Approximate values from a learned model for known or invented materials (not first-principles results)

Ba2BAsS2 (space group No. 36), (010) surface plane; ML-r2SCAN+rVV10; ionisation energy: 3.7 eV
LuTa3N6 (space group Pmc21), (130) surface; ML-DFT-r2SCAN; ionisation energy: 5.3 eV
Ag2Mn3O7 (space group No. 2), (1-10) surface plane; ML-DFT-r2SCAN; ionisation energy: 5.7 eV
Rb2MnO3 (space group No. 15), (110) surface plane; ML-DFT-r2SCAN; ionisation energy: 2.1 eV
Cr4FeSb2HO11 (space group No. 6), (11-1) surface plane; ML-r2SCAN+U; ionisation energy: 5.1 eV
Be2Al2O5 (space group No. 20), (001) surface plane; ML-DFT-r2SCAN; ionisation energy: 6.8 eV
TiZr3O8 (space group P-1), (112) surface; ML-DFT-r2SCAN; ionisation energy: 7.1 eV
Ba2MgC6O6N6 (space group No. 148), (0001) surface plane; ML-DFT-r2SCAN; ionisation energy: 5.5 eV
Cu2HgSiTe4 (space group No. 31), (010) surface plane; ML-r2SCAN+rVV10; ionisation energy: 4.8 eV
Ag3Sc3HfSe8 (space group No. 166), (0001) surface plane; ML-DFT-r2SCAN; ionisation energy: 4.8 eV
SrMg2Ga2N4 (space group P4/m), (100) surface; ML-DFT-r2SCAN; ionisation energy: 3.0 eV
NaLiSc2Se4 (space group R-3m), (01-18) surface; ML-DFT-r2SCAN; ionisation energy: 5.4 eV
Rb2SiS3 (space group C2/m), (11-1) surface; ML-r2SCAN+rVV10; ionisation energy: 4.5 eV
ScCoS3 (space group No. 62), (001) surface plane; ML-r2SCAN+rVV10; ionisation energy: 6.1 eV
Mg4CdTe5 (space group No. 2), (012) surface plane; ML-r2SCAN+rVV10; ionisation energy: 5.9 eV
Mg8O7(O2) (space group No. 166), (01-12) surface plane; ML-DFT-r2SCAN; ionisation energy: 5.1 eV
Ca4Al6WO16 (space group No. 82), (102) surface plane; ML-DFT-r2SCAN; ionisation energy: 5.5 eV
N2OF5 (space group No. 12), (001) surface plane; ML-DFT-r2SCAN; ionisation energy: 8.5 eV
Cs2WO4 (space group P-1), (010) surface; ML-r2SCAN+rVV10; ionisation energy: 5.7 eV
KY2AgS4 (space group No. 63), (130) surface plane; ML-r2SCAN+rVV10; ionisation energy: 4.8 eV
InB4O6 (space group No. 148), (10-10) surface plane; ML-DFT-r2SCAN; ionisation energy: 5.4 eV
BiPoBr (space group No. 156), (11-20) surface plane; ML-r2SCAN+rVV10; ionisation energy: 5.3 eV
ScSiTe3 (space group R-3), (0001) surface; ML-DFT-r2SCAN; ionisation energy: 5.8 eV
CdSn7Nb8O28 (space group C2), (30-1) surface; ML-DFT-r2SCAN; ionisation energy: 6.1 eV